{"formula": "MgHfCu4", "sg": "F-43m", "xc": "ML-r²SCAN", "E_form [eV/atom]": -0.14}